Rough figures, taken from calculations and perturbed at random.

For Pd migration by the interstitial mechanism in HfO2 (P21/c, monoclinic, charge +2), the migration barrier in the (1 0 0) plane at the approximate r²SCAN level of theory is 4.0 eV.
The short answer is that the approximate HSE06 three-dimensional migration energy for Se migration by the vacancy mechanism in C (Fd-3m, diamond-cubic, on C's site, paired with a vacancy of C, charge 0) (remark: r2SCAN's barrier changed by +0.40 eV from the smaller supercell to the larger, so it may not be converged in the cell's size; The program warned of excitonic_instability at the lowest form or on the highest hop, so an electronic state may not be the lowest; At the highest saddle the closed shell isn't the lowest electronic state) is about 8.99 eV.
Density functional theory with approximate r²SCAN puts the three-dimensional migration energy for He migration by the interstitial mechanism in Al2O3 (R-3c, corundum, charge 0) at 2.9 eV.
Note on Si migration by the vacancy mechanism in ZnS (F-43m, zinc-blende, on Zn's site, paired with a vacancy of Zn, charge 0): three-dimensional migration energy with approximate HSE06 is about 2.36 eV.
The value we adopt for the approximate r²SCAN three-dimensional migration energy of Al migration by the vacancy mechanism in Si (Fd-3m, diamond-cubic, on Si's site, paired with a vacancy of Si, charge -1) (remark: In r2SCAN, at the lowest form, the triplet lies only +0.06 eV from the closed shell before it relaxes, and it has a path only in the smaller cell) is 1.8 eV.
Approximate HSE06 predicts the migration barrier in the (0 0 1) plane for migration of the Cr interstitial in ordered zinc blende In$_{0.5}$Ga$_{0.5}$As (P$\bar{4}$m2, q=+1, unpaired electrons: 5) to be 0.0 eV.
Based on approximate HSE06, the three-dimensional migration energy for As migration by the interstitial mechanism in SiC (F-43m, 3C, charge +1, unpaired electrons: 2) (remark: If the spin changes on the way, to 0 unpaired electrons, the barrier in r2SCAN could be as low as 3.18 eV; If the spin changes on the way, to 0 unpaired electrons, the barrier in HSE06 could be as low as 3.10 eV) is estimated at about 3.9 eV.
For B-vacancy-assisted migration of B-site Si in zinc blende BAs (F$\bar{4}$3m, q=-2), approximate HSE06 gives the three-dimensional migration energy as 3.40 eV.
As for migration of the Ni interstitial in zinc blende InP (F$\bar{4}$3m, q=0), the three-dimensional migration energy with approximate HSE06 comes out at 1.00 eV.
With exchange and correlation described by approximate HSE06, the migration barrier in the (0 0 1) plane for migration of the Si interstitial in bulk 2H-WS$_{2}$ (P6$_{3}$/mmc, q=0) is 1.0 eV.
Property: three-dimensional migration energy; system: migration of the Sb interstitial in 3C-SiC (F$\bar{4}$3m, q=+3) (remark: r2SCAN's barrier changed by -0.59 eV from the smaller supercell to the larger, so it may not be converged in the cell's size; In r2SCAN a form with the displaced host atom further from the guest, or the host further rearranged, lies up to 0.5 eV below the lowest compact form); approximate HSE06 value: 3.34 eV.
For a system consisting of Au migration by the interstitial mechanism in Al2O3 (C2/m, θ-phase, charge -1) (remark: In r2SCAN a form with the displaced host atom further from the guest, or the host further rearranged, lies up to 0.5 eV below the lowest compact form), the approximate r²SCAN migration barrier height along [0 1 0] is about 1.0 eV.
What does approximate r²SCAN give for the three-dimensional migration energy of Mo-vacancy-assisted migration of Mo-site Pt in bcc Mo (Im$\bar{3}$m)? about 1.5 eV.
Property: three-dimensional migration energy; system: migration of the La interstitial in bixbyite Sc$_{2}$O$_{3}$ (Ia$\bar{3}$, q=+3); approximate r²SCAN value: about 2.08 eV.
Within approximate r²SCAN, the three-dimensional migration energy for migration of the Co interstitial in fluorite-type CaF$_{2}$ (Fm$\bar{3}$m, q=+1, unpaired electrons: 2) comes to 1.44 eV.
